Q: What does ML-r²SCAN+U give for Ba3TiV2O9 in C2?
A: The lattice vibrational free energy at 298 K is 30 meV/atom.

Q: What does ML-DFT (r2SCAN) give for LaNiGa2 in Cmmm?
A: The lattice vibrational free energy at 298 K is -36 meV/atom.

Q: What does ML-DFT (r2SCAN) give for WSi in Cmcm?
A: The lattice vibrational free energy at 298 K is 11 meV/atom.

Q: What does ML-DFT (r2SCAN) give for MgTi4Ni12O21 in Fm-3m?
A: The lattice vibrational free energy at 298 K is 46 meV/atom.